Properties predicted by machine learning for known or invented materials

ML-DFT (r2SCAN) predicts that SrMgOS (space group Cmc2_1) has a highest polar longitudinal frequency of 623 cm-1. ML-DFT (r2SCAN) predicts that strontium nitride bromide (Sr2NBr) (space group R-3m) has a highest polar longitudinal frequency of 437 cm-1. ML-DFT (r2SCAN) predicts that Au2MnSeS2 (space group C2/m) has a highest polar longitudinal frequency of 373 cm-1. ML-r2SCAN+rVV10 and r2SCAN predicts that BaAgAuSnS4 (space group C2) has a highest polar longitudinal frequency of 373 cm-1. ML-DFT (r2SCAN) predicts that AgAsO3 (space group P-6m2) has a highest polar longitudinal frequency of 742 cm-1. ML-DFT (r2SCAN) gives Ba2Zn2P2O (space group P6_3/mmc) a highest polar longitudinal frequency of 487 cm-1. ML-r2SCAN and HSE06 predicts that Ba2Er2Si4O13 (space group C2/c) has a highest polar longitudinal frequency of 1115 cm-1. ML-r2SCAN+U and HSE06 predicts that Ba6Bi2Fe4O15 (space group P-1) has a highest polar longitudinal frequency of 764 cm-1. ML-DFT (r2SCAN) predicts that Li4Ca2BeSi2N6 (space group C2/m) has a highest polar longitudinal frequency of 985 cm-1. ML-r2SCAN and r2SCAN+rVV10 gives NaCuIn2Te4 (space group Pnna) a highest polar longitudinal frequency of 199 cm-1. ML-r2SCAN and r2SCAN+rVV10 predicts that Zn3AsSe4Br (space group P63mc) has a highest polar longitudinal frequency of 285 cm-1. ML-DFT (r2SCAN) gives Sc2Sn15Pb2S36 (space group Cccm) a highest polar longitudinal frequency of 374 cm-1. ML-DFT (r2SCAN) predicts that Ca2Sc2(B2O5)(BO3)2 (space group C2/c) has a highest polar longitudinal frequency of 1484 cm-1. ML-r2SCAN+U and HSE06 gives PbMnO(CO3) (space group Pnma) a highest polar longitudinal frequency of 1562 cm-1. ML-r2SCAN+rVV10 and r2SCAN predicts that LiTlAsHO3 (space group I4/m) has a highest polar longitudinal frequency of 2678 cm-1. ML-r2SCAN+rVV10 and r2SCAN predicts that IrSeF (space group P3m1) has a highest polar longitudinal frequency of 364 cm-1.